Estimates for ideal, clean interfaces

ML-estimated r²SCAN+rVV10 predicts that Cs$_{2}$HgO$_{2}$(001) [I4/mmm] covered by LaZn(110) [Pm$\bar{3}$m] (remark: this method failed a lab check: work of separation) has a work of separation (WoS) of 1.2 J/m².

ML-estimated r²SCAN+rVV10 predicts that Na$_{3}$OCl(110) [Pm$\bar{3}$m] covered by TiRu(110) [Pm$\bar{3}$m] (remark: this method failed a lab check: work of separation) has a work of separation (WoS) of 1.5 J/m².

ML-estimated r²SCAN+rVV10 predicts that La$_{2}$O$_{3}$(0001) [P$\bar{3}$m1] covered by CsN$_{3}$(100) [I4/mcm] has a work of separation (WoS) of 0.5 J/m².

ML-estimated r²SCAN+rVV10 gives a film of La(001) on C(110) (diamond type) (remark: this method failed its lab check) an interfacial cleavage energy of 3.8 J/m².

ML-estimated r²SCAN+rVV10 gives LuN(100) [Fm$\bar{3}$m] covered by Cu$_{3}$VS$_{4}$(100) [P$\bar{4}$3m] a work of separation (WoS) of 1.3 J/m².

ML-estimated r²SCAN+rVV10 gives SrMoO$_{4}$(112) [I4$_{1}$/a] covered by Ti$_{2}$AlN(0001) [P6$_{3}$/mmc] (remark: this method failed a lab check: work of separation) a work of separation (WoS) of 2.9 J/m².

ML-estimated r²SCAN+rVV10 gives Im-3m Na(111) on Pnnm CaCl2(010) (remark: this method failed a lab check: work of separation) a work of separation (WoS) of 0.3 J/m².

ML-estimated r²SCAN+rVV10 predicts that RbTbS$_{2}$(10$\bar{1}$4) [R$\bar{3}$m] covered by Au(111) [Fm$\bar{3}$m] (remark: this method failed a lab check: work of separation) has a work of separation (WoS) of 0.8 J/m².

ML-estimated r²SCAN+rVV10 gives P-6m2 ZrTe(10-10) on P-3m1 La2O2S(01-11) (remark: this method failed a lab check: work of separation) a work of separation (WoS) of 0.4 J/m².

ML-estimated r²SCAN+rVV10 predicts that NbC(100) [Fm$\bar{3}$m] covered by Sb(0001) [R$\bar{3}$m] has a work of separation (WoS) of 0.7 J/m².

ML-estimated r²SCAN+rVV10 predicts that CdP$_{2}$(100) [Pna2$_{1}$] covered by Bi$_{2}$SiO$_{5}$(110) [Cmc2$_{1}$] has a work of separation (WoS) of 0.8 J/m².

ML-estimated r²SCAN+rVV10 predicts that YSi$_{2}$(10$\bar{1}$1) [P6/mmm] covered by Ti(0001) [P6$_{3}$/mmc] has a work of separation (WoS) of 3.4 J/m².

ML-estimated r²SCAN+rVV10 predicts that Sn(100) [I4$_{1}$/amd] covered by Co(10$\bar{1}$1) [P6$_{3}$/mmc] has a work of separation (WoS) of 2.7 J/m².

ML-estimated r²SCAN+rVV10 gives CaSnO$_{3}$(100) [Pnma] covered by WS$_{2}$(0001) [P6$_{3}$/mmc] a work of separation (WoS) of 0.4 J/m².

ML-estimated r²SCAN+rVV10 gives P3112 V6C5(0001) on Pm-3m SmRh(110) a work of separation (WoS) of 3.8 J/m².

ML-estimated r²SCAN+rVV10 predicts that ZrO$_{2}$(111) [Fm$\bar{3}$m] covered by Co$_{2}$FeAl(111) [Fm$\bar{3}$m] (remark: this method failed a lab check: work of separation) has a work of separation (WoS) of 1.5 J/m².